Approximate values from a learned model for known or invented materials:

- SrZn3Se4 (space group Pm): ML-r²SCAN largest harvesting figure 0.97 GPa
- Pb4Hf4O11 (space group Pm): ML-r²SCAN largest harvesting figure 12.42 GPa
- Ag2CdSiSb2S2 (space group R3, #146): ML-r²SCAN largest harvesting figure 0.62 GPa
- Au2CdSiTe2S2 (space group Fmm2, #42): ML-r²SCAN largest harvesting figure 1.26 GPa
- BaSrCuAs (space group P21, #4): ML-r²SCAN+rVV10 and r²SCAN largest harvesting figure 0.61 GPa
- GdBi15O24 (space group C2, #5): ML-r²SCAN and HSE06 largest harvesting figure 1.72 GPa
- MgBe2Cd2Se5 (space group I-4m2, #119): ML-r²SCAN+rVV10 and r²SCAN largest harvesting figure 0.33 GPa
- MgBe2Te3 (space group Imm2, #44): ML-r²SCAN largest harvesting figure 0.13 GPa
- BiMg2CuO6 (space group R3, #146): ML-r²SCAN+U and HSE06 largest harvesting figure 2.00 GPa
- Ca4Hf4O11 (space group Pm): ML-r²SCAN largest harvesting figure 1.51 GPa
- KSrP3O9 (space group P-6c2, #188): ML-r²SCAN largest harvesting figure 0.29 GPa
- Ca4Th2TiS6O27 (space group Ama2): ML-r²SCAN largest harvesting figure 0.93 GPa
- TiV2O6 (space group Cm, #8): ML-r²SCAN+U and HSE06 largest harvesting figure 8.45 GPa
- CaGa2Se4 (space group I-4): ML-r²SCAN largest harvesting figure 9.52 GPa
- GaAl2(VO4)3 (space group C2, #5): ML-r²SCAN largest harvesting figure 1.33 GPa
- FrCuP3O9 (space group P-6c2): ML-r²SCAN largest harvesting figure 0.12 GPa